# A fitted model's guesses

When K3Sc(NbO4)2 (P-3m1, trigonal) is calculated with ML-r2SCAN, the hole mass (along c) is 3.8 m_e.
When the cesium potassium cerium bromide CsKCeBr6 (P-31c, trigonal) is calculated with ML-r2SCAN+rVV10, the hole mass (along c) is 16.5 m_e.
We ran ML-r2SCAN on Ni2Ge7O16 (P-4b2, tetragonal) and found that its hole mass (along c) is 12.1 m_e.
When ordered BaTe0.25S0.75 (Cmmm, orthorhombic) is calculated with ML-r2SCAN+rVV10, the hole mass (along c) is 0.83 m_e.
When La3BiO6 (Cmc21) is calculated with ML-r2SCAN, the hole mass (along c) is 2.59 m_e.
When the magnesium niobium fluoride MgNbF6 (R-3, rhombohedral) is calculated with ML-r2SCAN, the hole mass (along c) is 15.8 m_e.
We ran ML-r2SCAN+rVV10 on the rubidium potassium indium antimonide RbK2In3Sb2 (R-3m, rhombohedral) and found that its hole mass (along c) is 0.268 m_e.
We ran ML-r2SCAN on Mg(AsF3)(AsF6)2 (P212121, orthorhombic) and found that its hole mass (along c) is 20.0 m_e.
When ErLaTeO6 (P-31c, trigonal) is calculated with ML-r2SCAN+U, the hole mass (along c) is 3.6 m_e.
We ran ML-r2SCAN+rVV10 on Na5Li5Mg10I12Br18 (R3) and found that its hole mass (along c) is 5.9 m_e.
When AlCrIn2Mo6O15 (P-1, triclinic) is calculated with ML-r2SCAN+U, the hole mass (along c) is 5.9 m_e.
When InAlGeSe (R-3m, rhombohedral) is calculated with ML-r2SCAN, the hole mass (along c) is 4.3 m_e.